TlBaGdWO6 (F-43m, no. 216) was studied in ML-DFT-r2SCAN, where its shear modulus equals 66 GPa.

Within ML-DFT-r2SCAN, Sc4RuCu2Zn (R-3m) is found to have a shear modulus of 45.8 GPa.